Rough figures, taken from calculations and perturbed at random

Within approximate HSE06, Si in place of one Al atom paired with interstitial H in α-Al2O3 is found to have a binding energy with pair and constituents neutral of 3.3 eV. Cl_i in the -1 charge state in BAs (zinc-blende) was studied in approximate r2SCAN, where its migration enthalpy (in all three dimensions) equals 1.14 eV. Within approximate r2SCAN, Ga migration by the interstitial mechanism in CaF2 (space group Fm-3m) (fluorite-type, charge +1) is found to have a rate-limiting migration barrier (in all three dimensions) of 1.58 eV. In at a Hf site paired with La on the Hf site in monoclinic HfO2 (space group P21/c) was studied in approximate HSE06 (remark: the host may rearrange around In_Hf–La_Hf(+2); the host may rearrange around In_Hf(+1); the host may rearrange around La_Hf(+1)), where its fixed-charge binding energy for In_Hf(+1) + La_Hf(+1) → In_Hf–La_Hf(+2) equals 0.73 eV. A complex of a F atom occupying an O site and Ti replacing a Zr atom in monoclinic ZrO2 was studied in approximate HSE06, where its transition level above valence band (0/-1) equals 4.83 eV. Within approximate HSE06, substitutional Zn on the Sn sublattice in rutile SnO2 (remark: the host may rearrange around Zn_Sn(+2)) is found to have a ε(+2/+1) above the valence band maximum of 0.41 eV. The Si_Al-Si_Al complex in wurtzite AlN was studied in approximate HSE06, where its thermodynamic +2/0 level above the valence band equals 4.92 eV. The F_O-N_O pair in hexagonal La2O3 was studied in approximate HSE06 (remark: F_O–N_O(+2) has rearranged away from the named sites; the host may rearrange around F_O–N_O(+2); F_O–N_O(+1) is lower with its parts further apart), where its thermodynamic charge transition level (+2/+1) from the valence band equals 1.49 eV. S atom at an interstitial site with charge 0 in BN (space group P63/mmc) (hexagonal) was studied in approximate r2SCAN, where its long-range migration barrier (within the (0 0 1) plane) equals 0.2 eV. Within approximate HSE06, Al on interstitial sites in charge state +3 in quartz-type GeO2 is found to have a migration enthalpy (along [0 0 1]) of 0.22 eV. Titanium in place of one magnesium atom beside a lithium atom occupying a magnesium site in MgO (space group Fm-3m) was studied in approximate HSE06, where its 0/-1 charge-state transition energy above the VBM equals 5.17 eV. Within approximate HSE06, a vacancy on the C site beside substitutional Al on the C sublattice in diamond (C) is found to have a binding energy (positive if they attract) (Fermi level at the valence band's top) of 6.61 eV. Within approximate HSE06, an extra F atom between lattice sites adjacent to F at an interstitial site in crystalline InGaZnO4, with Ga and Zn ordered in rows (remark: F_i can rearrange into a lower defect) is found to have a binding energy for F_i(-1) + F_i(-1) → F_i–F_i(-2) of -0.17 eV. Within approximate HSE06, a Mg_Ga substitution paired with Mg substituting for Ga in wurtzite GaN (space group P63mc) is found to have a binding energy at E_F = mid-gap of -0.77 eV. Substitutional Sn on the Ga sublattice diffusing with a Ga vacancy, q = -2 in Ga2O3 (space group C2/m) (β-phase) was studied in approximate HSE06 (remark: r2SCAN's barrier changed by -0.33 eV from the smaller supercell to the larger, so it may not be converged in the cell's size), where its rate-limiting migration barrier (along [0 1 0]) equals 2.58 eV. Interstitial F in 4H-SiC was studied in approximate HSE06, where its ε(+1/-1) − E_V equals 1.35 eV. Ca_int carrying total charge +2 in Hf0.5Zr0.5O2 in hafnia's polar orthorhombic form, with Hf and Zr in alternate (001) planes was studied in approximate r2SCAN (remark: r2SCAN's barrier changed by +0.34 eV from the smaller supercell to the larger, so it may not be converged in the cell's size), where its migration enthalpy (along [1 0 0]) equals 2.74 eV. Within approximate HSE06, Al on Si's site next to interstitial H in alpha-quartz SiO2 (space group P3221) is found to have a pair binding energy at total charge 0 of 1.45 eV. In at a Ge site beside an Al_Ge substitution in Ge-I was studied in approximate HSE06, where its -1/-2 thermodynamic level (from VBM) equals 0.24 eV. Within approximate r2SCAN, interstitial In atoms carrying total charge +1 in WS2 (bulk 2H) (remark: r2SCAN's barrier changed by -0.28 eV from the smaller supercell to the larger, so it may not be converged in the cell's size) is found to have a migration barrier (within the (0 0 1) plane) of 1.41 eV. Within approximate r2SCAN, H(i) carrying total charge +1 in BeO (space group P63mc) (wurtzite) is found to have an energy barrier for diffusion (excluding formation) (within the (0 0 1) plane) of 0.96 eV. A vacancy left by a missing Zn atom next to a single Zn vacancy in cubic ZnS was studied in approximate HSE06 (remark: v_Zn–v_Zn can rearrange into a lower defect), where its fixed-charge binding energy for v_Zn(-2) + v_Zn(0) → v_Zn–v_Zn(-2) equals 1.12 eV. N on O's site next to a vacancy of La in rhombohedral LaAlO3 (space group R-3c) was studied in approximate HSE06, where its binding energy at E_F = mid-gap equals -0.92 eV. Within approximate HSE06, a nearest-neighbor pair of silicon at a gallium site and copper on the gallium site in zinc-blende GaAs (space group F-43m) (remark: at or just beyond a band edge in HSE06) is found to have a transition level above valence band (+1/0) of -0.09 eV.